Estimates from a network trained on simulations for possibly hypothetical materials.

C18Br20Ag2Se8 in P-1 by ML-r2SCAN+rVV10 -> predicted band gap volume deformation potential 0.26 eV
ordered YSe1.5S4.5 in P6_3/m, no. 176 by ML-DFT-r2SCAN -> energy separation to the next conduction band 0.06 eV